Estimates for ideal, clean interfaces

## R-3 Pd20Te7(01-12) on I4/mcm Cr5B3(112)
estimated r2SCAN+rVV10 results
work of separation: 3.71 J/m²

## LaRh(111) with a NbIr3(100) overlayer
estimated r2SCAN+rVV10 results
work of separation: 3.81 J/m²

## WS2(0001) with a Zr3Te(101) overlayer
estimated r2SCAN+rVV10 results
remark: this method failed a lab check: work of separation
work of separation: 1.04 J/m²

## MoSi2(001) with a NbRu(111) overlayer
estimated r2SCAN+rVV10 results
work of separation: 4.74 J/m²

## Cs2O(0001) with a NbAs(101) overlayer
estimated r2SCAN+rVV10 results
remark: this method failed a lab check: work of separation
work of separation: 0.75 J/m²

## Fddd TiGe2(010) on P-421c Pd4Se(100)
estimated r2SCAN+rVV10 results
work of separation: 3.46 J/m²

## BaSe3(100) with a Sb(0001) overlayer
estimated r2SCAN+rVV10 results
remark: this method failed a lab check: work of separation
work of separation: 0.44 J/m²

## CaTe(100) with a LaCd(100) overlayer
estimated r2SCAN+rVV10 results
remark: this method failed a lab check: work of separation
work of separation: 0.86 J/m²